Ca2Zn3In2 in C2/m
functional: ML-r²SCAN
plasmonic quality −ε1/ε2 at 633 nm: 0.58

Y12Al6Zn4Cu6Au15 in C2/m
functional: ML-r²SCAN
plasmonic quality −ε1/ε2 at 633 nm: 0.39

AuMg₄Sr in P3̄1m
functional: ML-r²SCAN
plasmonic quality −ε1/ε2 at 633 nm: 0.99

Fe₂AsSe₂ in R3̄m
functional: ML-r²SCAN+rVV10
plasmonic quality −ε1/ε2 at 633 nm: 0.11

V₄RbCs₃Te₈ in P4/mmm
functional: ML-r²SCAN+rVV10
plasmonic quality −ε1/ε2 at 633 nm: 0.00

Zn₈MgPt₄ in Pmm2
functional: ML-r²SCAN
plasmonic quality −ε1/ε2 at 633 nm: 0.74

AuRh₂Pt₂Pd₂Fe₂ in Cm
functional: ML-r²SCAN
plasmonic quality −ε1/ε2 at 633 nm: 0.36

Al₂Mg₇P in I4/mmm
functional: ML-r²SCAN
plasmonic quality −ε1/ε2 at 633 nm: 0.32

Al₈Pt₃La₃ in C2/m
functional: ML-r²SCAN
plasmonic quality −ε1/ε2 at 633 nm: 0.08

Mg4In3Ni2PPd4 in P21/m
functional: ML-r²SCAN
plasmonic quality −ε1/ε2 at 633 nm: 0.37

Au₇Bi₅ in C2/m
functional: ML-r²SCAN
plasmonic quality −ε1/ε2 at 633 nm: 0.56

Ta2ON2F in C2/m
functional: ML-r²SCAN
plasmonic quality −ε1/ε2 at 633 nm: 0.00

Pt₂MgAs in Cmcm
functional: ML-r²SCAN
plasmonic quality −ε1/ε2 at 633 nm: 0.08

Ga₂PdMgZr in Imm2
functional: ML-r²SCAN
plasmonic quality −ε1/ε2 at 633 nm: 0.05

Ga₈SnPt₂ in P4/mmm
functional: ML-r²SCAN
plasmonic quality −ε1/ε2 at 633 nm: 0.64

Ga₂Sc₉Mo in P4/mmm
functional: ML-r²SCAN
plasmonic quality −ε1/ε2 at 633 nm: 0.17

Pd₄CaSi₂ in I4/mcm
functional: ML-r²SCAN
plasmonic quality −ε1/ε2 at 633 nm: 0.51

Ni3Pt4 in I4/mmm
functional: ML-r²SCAN
plasmonic quality −ε1/ε2 at 633 nm: 0.81

YRhZn in P-62m
functional: ML-r²SCAN
plasmonic quality −ε1/ε2 at 633 nm: 0.14

GdZr₁₈Ag₃Ge₁₅Pd in P3m1
functional: ML-r²SCAN
plasmonic quality −ε1/ε2 at 633 nm: 0.00

Ga₄AgLa in F4̄3m
functional: ML-r²SCAN
plasmonic quality −ε1/ε2 at 633 nm: 0.56

NiCoCu₆ in R3̄m
functional: ML-r²SCAN
plasmonic quality −ε1/ε2 at 633 nm: 0.69

AuIr₃Sr₂Sb₄ in P4̄m2
functional: ML-r²SCAN
plasmonic quality −ε1/ε2 at 633 nm: 0.33

Ni₁₂Ho₂P₇ in P6̄
functional: ML-r²SCAN
plasmonic quality −ε1/ε2 at 633 nm: 0.05